Estimates, from a fitted model

# ML-estimated index n; ML-estimated Debye characteristic temperature [K]; ML-estimated band gap [eV]; ML-estimated volume per atom [Å³]
TaCdAgO₄ = 2.14 270 2.9 13.40
rubidium tetrachloroplatinate(II) (Rb₂PtCl₄) = 1.65 150 2.2 31.9
CuPH₄BrO₅ = 1.66 320 3.1 11.24
Cs2GeBr6 = 1.89 120 2.4 34.2
ZnNdSiO₄(OK) = 1.82 440 5.2 13.09
Sb₀.₈₆Bi₀.₁₄SI = 3.34 150 1.8 29.7
KPH₂SeS₃ = 1.98 200 3.2 21.7
C2/c CsAlS2 = 1.90 180 4.6 30.0